Surrogate-model predictions

crystal & functional & remark & result \\
\hline
CaCN$_{2}$(01$\bar{1}$2)/BiOF(001) & ML-r2SCAN+rVV10 & - & work per unit area to separate the interface into two free surfaces 0.78 J/m^2 \\
Pd(111) on top of N-terminated ε-TaN-type TaN(11$\bar{2}$1) & ML-r2SCAN+rVV10 & this method has passed no lab check, and failed one on pairs that react & reversible work per unit area to separate the interface into two free surfaces 3.14 J/m^2 \\